Surrogate-model predictions

Q: What does ML-predicted HSE06 give for gallium at a phosphorus site beside arsenic on the indium site in zinc-blende InP?
A: The binding energy (positive if they attract) (As_In(+1) + Ga_P(-1) → As_In–Ga_P(0)) is 1.79 eV.

Task: estimate the ML-estimated HSE06 result for a complex of substitutional P on the C sublattice and the Si vacancy in 4H-SiC.
Answer: binding energy (positive if they attract) (P_C(+1) + v_Si(-4) → P_C–v_Si(-3)) 3.77 eV

Q: What does ML-estimated HSE06 give for a complex of an extra Be atom between lattice sites and substitutional K on the B site at nearest-neighbour separation in cubic BN?
A: The binding energy (positive if they attract) (K_B(-2) + Be_i(+2) → K_B–Be_i(0)) is 4.63 eV.

Task: estimate the surrogate HSE06 result for a single N atom replacing O paired with P at a site normally held by O at nearest-neighbour distance in β-Ga2O3.
Answer: binding energy of the complex formed via N_O(+1) + P_O(+3) → N_O–P_O(+4) 2.45 eV

Task: estimate the estimated HSE06 result for Al on Zr's site next to a vacancy of O in Hf0.5Zr0.5O2 in hafnia's polar orthorhombic form, with Hf and Zr in alternate (001) planes.
Answer: binding energy of the -1 complex 0.18 eV

Task: estimate the estimated HSE06 result for the F interstitial and a single S atom replacing O side by side in monoclinic ZrO2.
Answer: binding energy of the +5 complex 2.56 eV

Q: What does ML-predicted HSE06 give for lithium at an indium site beside substitutional carbon on the indium sublattice in bixbyite In2O3?
A: The binding energy (Fermi level at the host's own trapped hole's level) is 1.03 eV.

Q: What does estimated HSE06 give for a nearest-neighbor pair of a Mg_Cu substitution and Al substituting for Cu in cuprite Cu2O?
A: The binding energy of the pair in charge state +1 is 0.35 eV.

Task: estimate the ML-estimated HSE06 result for the 1NN complex of the Ga vacancy with Cu substituting for Ga in alpha-GaN.
Answer: binding energy (positive if they attract) (Cu_Ga(-1) + v_Ga(0) → Cu_Ga–v_Ga(-1)) 0.78 eV

Task: estimate the estimated HSE06 result for the C_Al-Fe_Al pair in α-Al2O3.
Answer: binding energy (positive if they attract) (Fermi level at the valence band's top) -0.69 eV

Task: estimate the surrogate HSE06 result for B on Zn's site next to Si on Zn's site in zinc-blende ZnSe.
Answer: reaction energy gain for B_Zn(+1) + Si_Zn(+2) → B_Zn–Si_Zn(+3) -0.45 eV

Task: estimate the ML-HSE06 result for a nearest-neighbor pair of Sc in place of one Zn atom and As substituting for Zn in wurtzite ZnO [P63mc].
Answer: binding energy of the +4 complex -1.34 eV

Q: What does ML-estimated HSE06 give for the nearest-neighbour pair of the In_Si substitutional defect and a vacancy left by a missing N atom in orthorhombic Si2N2O?
A: The complex binding energy, In_Si(+1) + v_N(+1) → In_Si–v_N(+2) is 3.49 eV.

Task: estimate the estimated HSE06 result for a complex of In in place of one Hf atom and interstitial Na in monoclinic HfO2.
Answer: binding energy of the -2 complex 0.39 eV

Task: estimate the ML-HSE06 result for the Be-on-Ge substitution next to Mg substituting for Ge in quartz-type GeO2.
Answer: binding energy (positive if they attract) (Be_Ge(-2) + Mg_Ge(-2) → Be_Ge–Mg_Ge(-4)) -2.37 eV

Q: What does ML-estimated HSE06 give for the first-neighbour pair formed by the Li_i defect and F substituting for As in zinc-blende GaAs?
A: The binding energy for E_F pinned at the valence band's top is -0.39 eV.

Q: What does ML-HSE06 give for a nearest-neighbor pair of Hf replacing a Zn atom and substitutional Ca on the In sublattice in crystalline InGaZnO4, with Ga and Zn ordered in rows?
A: The binding energy (attraction positive) for Ca_In(-1) + Hf_Zn(+2) → Ca_In–Hf_Zn(+1) is 0.71 eV.

Task: estimate the surrogate HSE06 result for an extra Cu atom between lattice sites with substitutional Te on the Ge site as its nearest neighbour in diamond-cubic Ge [Fd-3m].
Answer: energy lowering upon pairing, Te_Ge(+2) + Cu_i(+1) → Te_Ge–Cu_i(+3) -0.57 eV

Q: What does estimated HSE06 give for one Mg atom in place of a host Sn atom in the first coordination shell of H at an interstitial site in rutile SnO2 [P42/mnm]?
A: The binding energy evaluated at mid-gap is 1.41 eV.

Q: What does surrogate HSE06 give for a single N atom replacing O as a nearest neighbour of substitutional Sc on the Ce site in ceria (CeO2) [Fm-3m]?
A: The binding energy, neutral complex from neutral partners is 1.53 eV.

Q: What does surrogate HSE06 give for a nearest-neighbor pair of a Ta atom occupying a Ti site and Na at a Ti site in anatase TiO2?
A: The binding energy (attraction positive) for Na_Ti(-3) + Ta_Ti(+1) → Na_Ti–Ta_Ti(-2) is 0.3 eV.

Task: estimate the estimated HSE06 result for a F interstitial paired with interstitial Na in diamond cubic Si [Fd-3m].
Answer: binding energy for F_i(+1) + Na_i(+1) → F_i–Na_i(+2) -0.15 eV

Q: What does ML-estimated HSE06 give for N substituting for Si paired with a Se atom occupying a Si site in zinc-blende SiGe (an ordered alloy)?
A: The binding energy (positive if they attract) (Fermi level at the valence band's top) is -0.01 eV.

Task: estimate the surrogate HSE06 result for a single Sb atom replacing Al in the first coordination shell of interstitial Ni in wurtzite AlN [P63mc].
Answer: binding energy (positive if they attract) (between neutral defects) 0.73 eV